Estimates from a network trained on simulations for known or invented materials (not first-principles results):

Calculations on S-site P (PS) in SiS2 in P21/c, no. 14 (growth conditions giving the lowest defect formation energy) with ML-r2SCAN+rVV10 with HSE06 band edges (remark: further charges may be stable) yield a formation energy (EF = Eg/2) of 1.22 eV.
With ML-r2SCAN with HSE06 band edges, we obtain for MoRh3 on a Ge(111) substrate (remark: this method failed a lab check) a barrier height ΦBn of 0.66 eV.
With an ML model of the study of a defect (r2SCAN, against HSE06's band edges), we obtain for H in an interstitial position (H_i) in TaON in P21/c, no. 14 (remark: further charges may be stable) a ΔEf of the defect at midgap under optimal growth conditions for its formation of 0.73 eV.
Calculations on Sc2ZnAgBSe6 in P-42m with ML-HSE06 yield a predicted band gap of 1.73 eV.
With ML-HSE06+SOC, we obtain for the Ge0.53125Si0.46875–Ge0.78125Si0.21875 heterointerface, coherently strained to (001)-oriented Si0.25Ge0.75 (remark: this method failed a lab check) a conduction-band offset (Si0.21875Ge0.78125 minus Si0.46875Ge0.53125) of 0.26 eV.
Calculations on Co2Zr2Si in C2/c, no. 15 with ML-r2SCAN yield a formation energy of -0.51 eV/atom.
With ML-r2SCAN, we obtain for melt-quenched amorphous Ta17W83 (remark: a learned potential made the glass; the modulus is about 15% above a fully relaxed glass's) a Young's modulus (Y) of 215 GPa.
With ML-r2SCAN, we obtain for a dilute Sr impurity in Ag a solution energy referenced to the solute's elemental chemical potential of 0.23 eV.
Calculations on YAgSe2 in P212121 with ML-r2SCAN yield an electron band mass of 0.92 mₑ.
With an ML model of a dielectric-dependent hybrid+SOC, we obtain for the LaAlO3–LaScO3 heterointerface, coherently strained to (001)-oriented K0.5Na0.5TaO3 (remark: this method failed a lab check) a valence-band offset (LaAlO3 minus LaScO3) of 0.02 eV.
Calculations on amorphous Ge22Se60Te18 with ML-r2SCAN with HSE06's shift (remark: a learned potential made the glass; this method failed a lab check) yield a predicted optical band gap (Tauc) of 1.35 eV.
Calculations on SnV2O7 in Pa-3, no. 205 with ML-GW (G0W0@r2SCAN) yield a predicted band gap of 5.09 eV.
Calculations on PdMgTeO6(10-11) in P312, no. 149 with ML-r2SCAN yield an ionization potential of 7.12 eV.
Calculations on Cu3AlGe3ClO8 in R-3m, no. 166 with ML-r2SCAN yield a compression modulus of 102 GPa.
With ML-r2SCAN, we obtain for a stack with a mixed oxide of tin (75%) and sodium (25%) between amorphous SiO2 and amorphous HfO2 (remark: a learned potential made the glass; this method failed a lab check; the HfO2 is largely crystalline) a threshold voltage shift of -0.449 V.
With ML-r2SCAN, we obtain for Zn3K2H8 in P21/c, no. 14 an electron band mass of 0.68 mₑ.
With ML-r2SCAN+U, we obtain for W3Li4O8 in R3m, no. 160 (at T = 300 K) a κ_lat without phonon-isotope scattering of 9.9 W/(m·K).
Calculations on MnPS in P21/c with ML-r2SCAN yield a G-modulus of 86 GPa.
With an ML model of a learned potential, we obtain for amorphous Se66Mg34 oxide a density of 3.48 g/cm^3.
Calculations on the SrGe0.75Zr0.25O3–Pb0.5Sr0.5TiO3 heterointerface, coherently strained to (001)-oriented SrTiO3 with an ML model of a dielectric-dependent hybrid+SOC (remark: this method failed a lab check) yield a conduction-band offset (Sr0.5Pb0.5TiO3 minus SrZr0.25Ge0.75O3) of -1.07 eV.
Calculations on amorphous Sb52Y48 oxynitride with 12% N with an ML model of a learned potential yield a density of 5.08 g/cm^3.
With ML-HSE06, we obtain for the (100) surface of Cu2MnTa2O8 in C2/c (from the bulk band edges) an ionization potential of 5.67 eV.
With ML-r2SCAN, we obtain for Cu alloyed with Au (T = 800 K) a free energy of solute segregation to grain boundaries of -0.32 eV.
With ML-r2SCAN with hybrid band edges, we obtain for the a-Si0.8P0.2O2.1–SiGe3 interface (remark: a learned potential made the glass; this method failed a lab check) a conduction-edge offset (barrier for electrons) of 3.95 eV.
With ML-r2SCAN, we obtain for a Rh3Ru/a-ZrO2 stack (remark: a learned potential made the glass; this method failed a lab check) an effective work function of 4.67 eV.
Calculations on VRh on H-terminated diamond(001) with ML-r2SCAN with HSE06 band edges (remark: this method failed a lab check) yield a barrier height ΦBn of 4.50 eV.
Calculations on Pt2Ni3Al15 in C222, no. 21 with ML-r2SCAN yield a mean linear CTE at room temperature of 10.7 10⁻⁶/K.
With ML-r2SCAN and r2SCAN+rVV10, we obtain for AgScTe2 in P-421m, no. 113 a static dielectric constant ε0 of 23.8.
Calculations on the (001) surface of Cs3In3Te2S4 in C2/m with ML-r2SCAN yield an ionization potential of 4.61 eV.
Calculations on a neutral Pt vacancy (VPt) in GaSiPt2 in Cmmm, no. 65 (Pt-rich) with ML-r2SCAN yield a defect formation enthalpy ΔHf of 1.78 eV.
Calculations on amorphous Mg50Te39Nb6Bi5 oxide with ML-r2SCAN (remark: a learned potential made the glass) yield a zero-frequency dielectric constant of 15.3.
Calculations on the Ge–Mg0.5625Zn0.4375S heterointerface, coherently strained to (110)-oriented Ge with ML-HSE06+SOC (remark: this method failed a lab check) yield a valence-band offset (Ge minus Zn0.4375Mg0.5625S) of 2.47 eV.